Compound; Space group; System; Functional; Remark; Result
RuO₂(101)–Cr(110) interface; -; -; ML-r2SCAN+rVV10; this method failed a lab check; ideal work of separation 4.2 J m-2
Zr₂NbW; Fm3̄m; (111)-oriented surface; ML-r2SCAN+rVV10; -; work function φ 3.5 eV
Ti₃Co₂₀C₆; Fm3̄m; (111)-oriented surface; ML-r2SCAN meta-GGA; -; work function φ 4.8 eV
Ti₈C₃N₄; C2/m; -; ML-r2SCAN+rVV10; -; modulus of rigidity 188 GPa
Lu₂Ti₂O₇(100)/BaSnO₃(100) stack; -; -; ML-r2SCAN+rVV10; this method failed a lab check; ideal work of separation 1.7 J m-2
Pb4Hf3TeO13; R3m; (11-20) surface, from the bulk band edges; ML-r2SCAN meta-GGA; -; ionisation energy 5.6 eV
bilayer TaSe3; -; -; ML-r2SCAN+rVV10; this method failed a lab check; W_sep 0.38 J m-2
Nd5AgTe4; I4/m; -; ML-r2SCAN meta-GGA; -; modulus of rigidity 29 GPa